Surrogate-model predictions

NiAl(110) deposited on rutile-type SiO₂(100) by surrogate r2SCAN+rVV10 (remark: this method failed a lab check: a work of adhesion's change between two substrates) => work of separation 0.28 J/m²
fcc Ag(111) covered by cubic V₃Ge(100) by surrogate r2SCAN+rVV10 => work of separation 2.25 J/m²
cubic Mg₂Ge(110) covered by hexagonal Nd(0001) by surrogate r2SCAN+rVV10 (remark: this method failed a lab check: work of separation) => work of separation 1.63 J/m²
cubic CdSe(110) covered by orthorhombic SrRuO₃(100) by surrogate r2SCAN+rVV10 (remark: this method failed a lab check: work of separation) => work of separation 0.97 J/m²
La(111) on LiGaO2(100) (β-NaFeO2 structure) by surrogate r2SCAN+rVV10 (remark: this method failed a lab check: a work of adhesion's change between two substrates) => work of separation 2.43 J/m²
perovskite SrBiO₃(011) covered by orthorhombic SrCO₃(001) by surrogate r2SCAN+rVV10 => work of separation 1.13 J/m²
Fd-3m ScNi2(111) on P63/mmc PtSb(10-10) by surrogate r2SCAN+rVV10 => work of separation 2.85 J/m²
cubic ZnSe(111)A covered by tetragonal Bi₂O₂Te(101) by surrogate r2SCAN+rVV10 => work of separation 0.61 J/m²
cubic SnTe(100) covered by monoclinic Co₂Al₉(001) by surrogate r2SCAN+rVV10 (remark: this method failed a lab check: work of separation) => work of separation 1.38 J/m²
hexagonal WC(112̄0) covered by β′-TaRu(101) by surrogate r2SCAN+rVV10 => work of separation 4.87 J/m²
Pm-3m BaNbO3(110) on R3m InSe(0001) by surrogate r2SCAN+rVV10 (remark: this method failed a lab check: work of separation) => work of separation 0.43 J/m²
I4/mcm Ta2Ni(110) on P63/mmc Mg(0001) by surrogate r2SCAN+rVV10 => work of separation 2.89 J/m²